Surrogate-model predictions

[ML-HSE06] wurtzite GaN [P63mc], vacancy of Ga next to interstitial vanadium (V, which isn't a vacancy): binding energy (positive if they attract) (v_Ga(-3) + vanadium_i(+1) → v_Ga–vanadium_i(-2)) = 4.18 eV
[ML-estimated HSE06] h-BN [P63/mmc], Ni atom at an interstitial site beside Be substituting for B (remark: shallow levels aren't counted): ε(+1/0) referenced to the valence band edge = 1.6 eV
[ML-HSE06] rock-salt MgO, complex of manganese at a magnesium site and a nitrogen atom at an interstitial site (remark: shallow levels aren't counted): ε(-1/-2) − E_V = 6.13 eV
[ML-estimated HSE06] zinc-blende InP, Li at an In site paired with substitutional O on the P sublattice: equilibrium binding energy at mid-gap = 1.41 eV
[estimated HSE06] monoclinic HfO2, complex of an extra Na atom between lattice sites and Sr at a site normally held by Hf at nearest-neighbour separation: binding energy of the complex formed via Sr_Hf(-2) + Na_i(+1) → Sr_Hf–Na_i(-1) = 0.66 eV
[ML-HSE06] wurtzite ZnO, Sr substituting for Zn directly beside one Zn atom in an interstitial position: binding energy of the neutral pair = 0.38 eV
[ML-predicted HSE06] wurtzite AlN, Be on Al's site next to interstitial Co: binding energy (positive if they attract) (Fermi level at the conduction band's bottom) = 0.22 eV
[estimated HSE06] β-Ga2O3 [C2/m], Mg replacing a Ga atom paired with a Fe_i interstitial (remark: shallow levels aren't counted): energy of the +2/+1 transition below the conduction band bottom = 3.93 eV
[ML-estimated HSE06] sinoite (Si2N2O), 1NN complex of a single La atom replacing Si with interstitial Li (remark: shallow levels aren't counted): 0/-2 ionization level above the VBM = 5.81 eV
[surrogate r2SCAN] TiO2 [P42/mnm], interstitial Fe diffusion, rutile, charge 0: kinetic barrier to long-range diffusion = 0.65 eV
[ML-estimated HSE06] c-silicon, F at a substitutional site paired with vanadium at an interstitial site (remark: shallow levels aren't counted): E(+/0) - E_VBM = 0.5 eV
[ML-HSE06] alpha-Al2O3 [R-3c], Be atom occupying an Al site paired with a Cu interstitial: E_B (neutral) = 7.64 eV
[estimated r2SCAN] ZnTe [F-43m], +2 state of interstitial Mg atoms, zinc-blende: activation energy for migration = 0.75 eV
[estimated HSE06] bulk 2H-WS2, W-on-S substitution with Ga on the S sublattice as its nearest neighbour: association energy for Ga_S(0) + W_S(0) → Ga_S–W_S(0) = 0.47 eV
[estimated HSE06] monoclinic ZrO2, F interstitial paired with interstitial Na (remark: shallow levels aren't counted): E(+1/0) − E_VBM = 1.11 eV
[surrogate HSE06] 3C-SiC [F-43m], nearest-neighbour pair of Cl substituting for C and the F interstitial: stabilization energy of the pair in Cl_C(+3) + F_i(-1) → Cl_C–F_i(+2) = 2.05 eV